Approximate values from a learned model (not calculations)

With ML-HSE06 hybrid DFT, we obtain for WGeP<sub>3</sub> (R3m) a predicted band gap of 0.12 eV.

Calculations on Sr2ErGa9Cu3O15 (Pmmm) with ML-HSE06 hybrid DFT (remark: 4f levels left out) yield a predicted band gap of 0.49 eV.

With ML-HSE06 hybrid DFT, we obtain for CrN<sub>2</sub> (Pnnm) a predicted band gap of 0.28 eV.

With ML-HSE06 hybrid DFT, we obtain for La<sub>7</sub>H<sub>12</sub>O<sub>4</sub> (C2) a predicted band gap of 0.00 eV.

Calculations on In<sub>3</sub>Cu<sub>4</sub>Si<sub>3</sub>Hg<sub>2</sub>S<sub>12</sub> (P1) with ML-GW (G0W0@HSE06) yield a predicted band gap of 1.22 eV.

Calculations on BaCuSb2Te6P2 (C2/c) with ML-HSE06 hybrid DFT yield a predicted band gap of 0.43 eV.

Calculations on Ga12Si21Ge3N44 (C2/m) with ML-DD-r2SCANH yield a predicted band gap of 4.79 eV.

With ML-HSE06 hybrid DFT, we obtain for Rb<sub>5</sub>Al<sub>2</sub>MoF<sub>13</sub> (Immm) a predicted band gap of 2.95 eV.

Calculations on Cd2SnSiN4 (I-4) with ML-HSE06 hybrid DFT yield a predicted band gap of 1.80 eV.

With ML-HSE06 hybrid DFT, we obtain for Li<sub>10</sub>Al<sub>2</sub>Tl<sub>5</sub>Ga<sub>3</sub>Si<sub>20</sub>As<sub>40</sub> (P-4) a predicted band gap of 1.13 eV.

Calculations on Ba2MgAsP (Cmc21) with ML-evGW0 yield a predicted band gap of 1.91 eV.

With ML-G0W0 with spin-orbit coupling, we obtain for Sr2AlSbO5 (P212121) a predicted band gap of 5.36 eV.

Calculations on LaMnSbO (P4/nmm) with ML-DD-RSH-CAM with r2SCAN's spin-orbit coupling yield a predicted band gap of 1.24 eV.

With ML-HSE06 hybrid DFT, we obtain for Cu2HgSiAs4 (I-42m) a predicted band gap of 0.00 eV.

Calculations on Th<sub>7</sub>ZrN<sub>8</sub>Br<sub>8</sub> (F-43m) with ML-HSE06 hybrid DFT yield a predicted band gap of 3.12 eV.

Calculations on Ag<sub>9</sub>Ge<sub>3</sub>Pd<sub>16</sub>Se<sub>8</sub>S<sub>6</sub> (P4mm) with ML-HSE06 hybrid DFT yield a predicted band gap of 0.00 eV.